These calculated values have been blurred a little, so none is exact

At the approximate HSE06 level, the O-Sc pair (O(N)–Sc(Al)) in AlN (aluminum nitride) shows a binding energy (O(N)[+1] + Sc(Al)[0] ⇌ (O(N)-Sc(Al))[+1], energy cost of separating the pair) of 0.27 eV.